Output of a DFT surrogate for possibly hypothetical materials (not first-principles results).

| Crystal | Space group | Method | Effective mass of a hole (m*h) [m₀] |
|---|---|---|---|
| Cs3(HAsO4)(H2AsO4) | P-1 | ML-r2SCAN | 22.9 |
| Ca3ZnAs4 | Pnma | ML-r2SCAN | 0.45 |
| SrAg2SiTe2S2 | C2 | ML-r2SCAN+rVV10 | 0.39 |
| CaBrF (calcium fluorobromide) | P4/nmm | ML-r2SCAN+rVV10 | 1.85 |
| Na4Mg3I10 | Cmce | ML-r2SCAN | 2.69 |
| Na2TiBr6 | P-31m | ML-r2SCAN+rVV10 | 1.80 |
| SnTa4Nb4O21 | P2/c | ML-r2SCAN | 4.9 |
| C14H8NaB3O3 | P-1 | ML-r2SCAN+rVV10 | 6.7 |
| C17H15BrN2O3 | P-1 | ML-r2SCAN+rVV10 | 9.1 |
| K9RbNb7S36 | P21/c | ML-r2SCAN+rVV10 | 10.4 |
| K4HgAs2AuS8 | P1 | ML-r2SCAN | 4.6 |
| CaYAl3O7 | Cmm2 | ML-r2SCAN | 4.4 |
| C2H8Br2Si2 | Pbca | ML-r2SCAN+rVV10 | 4.2 |
| SrGa2SiO6 | P21/c | ML-r2SCAN | 7.7 |
| InTiO3 | P-1 | ML-r2SCAN+U | 2.35 |
| RaSrTlSbO6 | Fm-3m | ML-r2SCAN | 1.64 |
| Cd4Al6O13 | I-43m | ML-r2SCAN | 9.2 |
| AlOBr (aluminum oxybromide) | Pmmn | ML-r2SCAN+rVV10 | 1.26 |
| AcLaH2ICl3 | P3m1 | ML-r2SCAN+rVV10 | 3.05 |
| Rb4Gd2Cu2Bi2O13 | C2/c | ML-r2SCAN | 4.6 |
| TmMg2TaSi5O16 | Pnma | ML-r2SCAN | 7.2 |
| CsBaHgF6 | Imma | ML-r2SCAN | 8.9 |
| BaYAgOS2 | C2 | ML-r2SCAN+rVV10 | 1.01 |
| RaMg2MnTe4 | Cmcm | ML-r2SCAN+rVV10 | 0.92 |